{"compound": "Zr4Cd6In2Ge6Sb", "space_group": "P-3, No. 147", "method": "ML-DFT-r2SCAN", "stiffness coefficient c11 [GPa]": 141}
{"compound": "TmRuCo2", "space_group": "Pnma, No. 62", "method": "ML-DFT-r2SCAN", "stiffness coefficient c11 [GPa]": 210}
{"compound": "Zr19In3Ni2Pd4", "space_group": "P321, No. 150", "method": "ML-DFT-r2SCAN", "stiffness coefficient c11 [GPa]": 172}
{"compound": "Sr2PtMg3", "space_group": "P-6m2", "method": "ML-DFT-r2SCAN", "stiffness coefficient c11 [GPa]": 52}
{"compound": "NbCu4B", "space_group": "Pmmm", "method": "ML-DFT-r2SCAN", "stiffness coefficient c11 [GPa]": 277}
{"compound": "V3Se5", "space_group": "P1", "method": "ML-DFT-r2SCAN", "stiffness coefficient c11 [GPa]": 103}
{"compound": "CdSnF6", "space_group": "P4_2/n, No. 86", "method": "ML-r²SCAN+rVV10", "stiffness coefficient c11 [GPa]": 34}
{"compound": "AuRhZn2", "space_group": "Fm-3m, No. 225", "method": "ML-DFT-r2SCAN", "stiffness coefficient c11 [GPa]": 168}
{"compound": "La3YPt4", "space_group": "P4/mmm, No. 123", "method": "ML-DFT-r2SCAN", "stiffness coefficient c11 [GPa]": 133}
{"compound": "Hf2P12Ru12Au", "space_group": "Cmmm, No. 65", "method": "ML-DFT-r2SCAN", "stiffness coefficient c11 [GPa]": 380}
{"compound": "CrPdP2", "space_group": "Pmc2_1, No. 26", "method": "ML-DFT-r2SCAN", "stiffness coefficient c11 [GPa]": 215}
{"compound": "NaSrScF6", "space_group": "P-31c", "method": "ML-DFT-r2SCAN", "stiffness coefficient c11 [GPa]": 83}
{"compound": "K3InN2", "space_group": "Ibam, No. 72", "method": "ML-r²SCAN+rVV10", "stiffness coefficient c11 [GPa]": 68}
{"compound": "Y2HfNb3", "space_group": "P-3m1, No. 164", "method": "ML-DFT-r2SCAN", "stiffness coefficient c11 [GPa]": 132}
{"compound": "Y2Ni3As4", "space_group": "P-4m2", "method": "ML-DFT-r2SCAN", "stiffness coefficient c11 [GPa]": 192}
{"compound": "Ca8Mg23Sn5Te9", "space_group": "Fm-3m", "method": "ML-DFT-r2SCAN", "stiffness coefficient c11 [GPa]": 73}
{"compound": "Ru4PdAl5", "space_group": "P4/mmm, No. 123", "method": "ML-DFT-r2SCAN", "stiffness coefficient c11 [GPa]": 335}
{"compound": "NaDySi", "space_group": "P-62m, No. 189", "method": "ML-DFT-r2SCAN", "stiffness coefficient c11 [GPa]": 96}
{"compound": "CuCdSnS4", "space_group": "Imma, No. 74", "method": "ML-DFT-r2SCAN", "stiffness coefficient c11 [GPa]": 110}
{"compound": "Ti2VSe6", "space_group": "C2/m", "method": "ML-r²SCAN+rVV10", "stiffness coefficient c11 [GPa]": 47}
{"compound": "U6Ni4C5", "space_group": "Cmcm, No. 63", "method": "ML-DFT-r2SCAN", "stiffness coefficient c11 [GPa]": 250}
{"compound": "Ag3AlTe4", "space_group": "I-42m", "method": "ML-r²SCAN+rVV10", "stiffness coefficient c11 [GPa]": 51}
{"compound": "HfNi5P3", "space_group": "R3, No. 146", "method": "ML-DFT-r2SCAN", "stiffness coefficient c11 [GPa]": 298}
{"compound": "Mg6Bi2C", "space_group": "Fm-3m", "method": "ML-DFT-r2SCAN", "stiffness coefficient c11 [GPa]": 74}